{"formula": "Mg2Be6S3Se5", "sg": "P1", "xc": "ML-r²SCAN+rVV10", "cohesive energy [eV atom⁻¹]": 4.21}